# Neural-network predictions for known or invented materials (not first-principles results)

Calculations on the 1L-GeSe/Ir(100) interface with ML-r2SCAN+rVV10 yield a unrelaxed work of separation of 3.39 J/m².

With ML-r2SCAN+rVV10, we obtain for monolayer WSi2N4 on TaSe2 a unrelaxed work of separation of 0.31 J/m².